Estimated by a model fitted to DFT

With surrogate r²SCAN+rVV10, we obtain for cubic Nb (100)/hexagonal MoP (10-10) a work of separation of 4.89 J/m².
Calculations on Pm-3m LiTl(110) on F-43m GaSb(110) with surrogate r²SCAN+rVV10 (remark: this method failed a lab check: work of separation) yield a work of separation of 0.97 J/m².
Calculations on cubic ZrN (100)/tetragonal Gd2BiO2 (101) with surrogate r²SCAN+rVV10 yield a work of separation of 1.36 J/m².
Calculations on tetragonal Mo2N (001)/orthorhombic BeSiN2 (100) with surrogate r²SCAN+rVV10 (remark: this method failed a lab check: work of separation) yield a work of separation of 2.48 J/m².
With surrogate r²SCAN+rVV10, we obtain for the NiSi (210)–Ni (111) interface (remark: this method has passed no lab check, and failed one on pairs that react) a work of separation of 3.79 J/m².
Calculations on the Li3PO4 (010)–Co (0001) interface with surrogate r²SCAN+rVV10 (remark: this method failed a lab check: a work of adhesion's change between two substrates) yield a work of separation of 0.69 J/m².
Calculations on cubic PdAs2 (100)/tetragonal K2HgO2 (001) with surrogate r²SCAN+rVV10 (remark: this method failed a lab check: work of separation) yield a work of separation of 0.38 J/m².
Calculations on tetragonal LaSF (001)/rhombohedral RbErO2 (0001) with surrogate r²SCAN+rVV10 yield a work of separation of 0.24 J/m².
With surrogate r²SCAN+rVV10, we obtain for the MoB2 (10−14)–Ir (001) interface (remark: this method has passed no lab check, and failed one on pairs that react) a work of separation of 4.92 J/m².
With surrogate r²SCAN+rVV10, we obtain for I4/mcm Ta2Ni(211) on P63/mmc Ti(10-11) a work of separation of 4.6 J/m².
Calculations on cubic LiBr (110)/cubic Si (111) with surrogate r²SCAN+rVV10 yield a work of separation of 0.66 J/m².
With surrogate r²SCAN+rVV10, we obtain for P-62m Pd2Ge(10-10) on Fm-3m CaO(100) (remark: this method failed a lab check: work of separation) a work of separation of 1.26 J/m².